Neural-network predictions (not calculations)

Compound & Symmetry & Functional & Remark & Result \\
\hline
rhombohedral ZrU$_{10}$InGe$_8$B & R3m & ML-r2SCAN meta-GGA & - & luminous transmittance of a 10 nm thick film 23.4 % \\
amorphous AsSbS (atomic ratio As:Sb:S = 3:84:13) & - & ML-r2SCAN+rVV10 & a learned potential made the glass & average distance between bonded atoms 2.822 Å \\